Estimates for ideal, clean interfaces

Fm-3m Au(111) on C2/m Ni3Sn4(001)
functional: estimated r2SCAN+rVV10
work of separation (WoS): 2.1 J m⁻²